Machine-learning estimates, not calculations

surrogate r2SCAN+rVV10 gives Fd-3m YNi2(100) on R-3c GaF3(01-12) (remark: this method failed a lab check: work of separation) an ideal work of separation (W_sep) of 3.09 J m-2.
surrogate r2SCAN+rVV10 predicts that Re(101̄0) grown on TiSe₂(0001) has an ideal work of separation (W_sep) of 1.7 J m-2.
surrogate r2SCAN+rVV10 predicts that V(110)/TaN-terminated Ta₂N(1̄21̄1) (remark: this method has passed no lab check, and failed one on pairs that react) has a separation work of 4.65 J m-2.
surrogate r2SCAN+rVV10 predicts that Hf(101̄0) grown on Ni₂Ge(001) has an ideal work of separation (W_sep) of 4.64 J m-2.
surrogate r2SCAN+rVV10 gives V₈N(100) grown on B₆P(101̄1) (remark: this method failed a lab check: work of separation) an ideal work of separation (W_sep) of 5 J m-2.
surrogate r2SCAN+rVV10 predicts that K(110) on Na2O(110) (antifluorite structure) (remark: this method failed a lab check: a work of adhesion's change between two substrates) has a separation work of 0.46 J m-2.
surrogate r2SCAN+rVV10 predicts that K(110) grown on Mg₃Nb₆O₁₁(112̄0) (remark: this method failed a lab check: work of separation) has an ideal work of separation (W_sep) of 1.12 J m-2.
surrogate r2SCAN+rVV10 gives P63/mmc Mo2GaC(0001) on R-3c Ga2O3(01-12) (remark: this method failed a lab check: work of separation) an ideal work of separation (W_sep) of 2.87 J m-2.
surrogate r2SCAN+rVV10 predicts that I4/mmm Ca4Bi2O(001) on Fm-3m SrTe(100) has an ideal work of separation (W_sep) of 0.87 J m-2.
surrogate r2SCAN+rVV10 predicts that Sn(100) on ZnTiO3(0001) (ilmenite structure) (remark: this method failed a lab check: a work of adhesion's change between two substrates) has a separation work of 0.62 J m-2.
surrogate r2SCAN+rVV10 predicts that P21/c MoO2(100) on Fm-3m Pt(111) has an ideal work of separation (W_sep) of 2.09 J m-2.
surrogate r2SCAN+rVV10 predicts that Sc₃InN(111) grown on Mo₂GaC(0001) has an ideal work of separation (W_sep) of 4.69 J m-2.
surrogate r2SCAN+rVV10 gives Nb₃Pt(110) grown on ScTaO₄(110) (remark: this method failed a lab check: work of separation) an ideal work of separation (W_sep) of 2.65 J m-2.
surrogate r2SCAN+rVV10 predicts that YMg(111) grown on MgI₂(0001) (remark: this method failed a lab check: work of separation) has an ideal work of separation (W_sep) of 0.42 J m-2.
surrogate r2SCAN+rVV10 predicts that Au(001) on GeO2(101) (rutile structure) (remark: this method failed a lab check: a work of adhesion's change between two substrates) has a separation work of 0.89 J m-2.
surrogate r2SCAN+rVV10 gives InVO₄(010) grown on BaTiSi₃O₉(0001) an ideal work of separation (W_sep) of 1.9 J m-2.
surrogate r2SCAN+rVV10 predicts that ZnAl₂O₄(110) grown on Ca₃WO₆(010) has an ideal work of separation (W_sep) of 1.92 J m-2.
surrogate r2SCAN+rVV10 predicts that TaC(100) grown on BeO(112̄0) (remark: this method failed a lab check: work of separation) has an ideal work of separation (W_sep) of 2.32 J m-2.
surrogate r2SCAN+rVV10 gives Ag(100) grown on YbSi₂(112̄0) an ideal work of separation (W_sep) of 1.64 J m-2.
surrogate r2SCAN+rVV10 gives NiAl(110) grown on Na₂S₅(110) (remark: this method failed a lab check: work of separation) an ideal work of separation (W_sep) of 1.2 J m-2.
surrogate r2SCAN+rVV10 predicts that Mo(110) grown on RbI(100) (remark: this method failed a lab check: work of separation) has an ideal work of separation (W_sep) of 0.49 J m-2.
surrogate r2SCAN+rVV10 gives P4/mmm CuAu(001) on I4/mmm XeF2(101) (remark: this method failed a lab check: work of separation) an ideal work of separation (W_sep) of 2.62 J m-2.
surrogate r2SCAN+rVV10 gives Pm-3m ZrRu(110) on Pnma LaScO3(001) (remark: this method failed a lab check: work of separation) an ideal work of separation (W_sep) of 2.44 J m-2.
surrogate r2SCAN+rVV10 gives Fe(110)/MoSi₂(001) (remark: this method has passed no lab check, and failed one on pairs that react) a separation work of 4.27 J m-2.
surrogate r2SCAN+rVV10 predicts that Pm-3m HoRh(110) on Pnma SnSe(100) (remark: this method failed a lab check: work of separation) has an ideal work of separation (W_sep) of 1.61 J m-2.
surrogate r2SCAN+rVV10 gives CoAl(110) on C(0001) (graphite structure) (remark: this method failed its lab check) a separation work of 0.31 J m-2.
surrogate r2SCAN+rVV10 gives Ta₂Se(001) grown on β-Co(110) an ideal work of separation (W_sep) of 1.39 J m-2.
surrogate r2SCAN+rVV10 predicts that Cu(110) grown on LiGa(111) has an ideal work of separation (W_sep) of 1.94 J m-2.
surrogate r2SCAN+rVV10 predicts that Cu₃Sn(001) grown on Mg₃NF₃(100) (remark: this method failed a lab check: work of separation) has an ideal work of separation (W_sep) of 0.92 J m-2.
surrogate r2SCAN+rVV10 gives I4/mmm Bi2O2Se(112) on Pbcm TlF(100) an ideal work of separation (W_sep) of 0.35 J m-2.
surrogate r2SCAN+rVV10 gives Sr(101̄1) grown on Rb₂P₃(111) (remark: this method failed a lab check: work of separation) an ideal work of separation (W_sep) of 0.77 J m-2.
surrogate r2SCAN+rVV10 predicts that Pnma BaCeO3(001) on F-43m ScNiSb(110) has an ideal work of separation (W_sep) of 1.89 J m-2.